Machine-learning estimates, not calculations

Crystal  Method  Work per unit area to separate the interface into two free surfaces [J/m2]
cubic InP(110)/cubic ZnRh2O4(110) interface  ML-predicted r²SCAN+rVV10  2.49
hexagonal Mg(10-10)/orthorhombic ZrTe5(010) interface  ML-predicted r²SCAN+rVV10  0.77